Estimates for ideal, clean interfaces

Formula & Theory & Remark & Work per unit area to separate the interface into two free surfaces [J m⁻²] \\
\hline
cubic Pd$_{3}$Sn (111)/orthorhombic Pd$_{3}$Te$_{2}$ (021) & ML-estimated r2SCAN+rVV10 & - & 2.12 \\
MAX-phase Ti$_{2}$AlN (10-10)/tetragonal MoSi$_{2}$ (001) & ML-estimated r2SCAN+rVV10 & - & 2.12 \\
tetragonal Ti$_{5}$Se$_{4}$ (100)/rhombohedral Ni$_{3}$Se$_{2}$ (11-20) & ML-estimated r2SCAN+rVV10 & - & 1.69 \\
hexagonal NbB$_{2}$ (10-11)/orthorhombic ZrSi (111) & ML-estimated r2SCAN+rVV10 & - & 2.9 \\
hexagonal Ru (10-11)/cubic BeS (100) & ML-estimated r2SCAN+rVV10 & this method failed a lab check: work of separation & 2.25 \\
P4mm BaTiO3(110) on Pmc21 ScAlN2(110) [wurtzite (10-10)] & ML-estimated r2SCAN+rVV10 & - & 1.44 \\
F-43m GaAs(110) on Pnma SrZrO3(010) & ML-estimated r2SCAN+rVV10 & - & 0.88 \\
Pm-3m MgAg(110) on P63/mmc Re(10-10) & ML-estimated r2SCAN+rVV10 & - & 3.2 \\
hexagonal Nb$_{2}$GaC (0001)/tetragonal CaMoO$_{4}$ (001) & ML-estimated r2SCAN+rVV10 & this method failed a lab check: work of separation & 2.66 \\
hexagonal NbB$_{2}$ (11-20)/γ′-Cu$_{3}$Al (001) & ML-estimated r2SCAN+rVV10 & - & 2.95 \\
cubic Fe (110)/trigonal AgScSe$_{2}$ (10-12) & ML-estimated r2SCAN+rVV10 & this method failed a lab check: work of separation & 1.86 \\
trigonal CaI$_{2}$ (0001)/antiperovskite K$_{3}$OI (100) & ML-estimated r2SCAN+rVV10 & - & 0.26 \\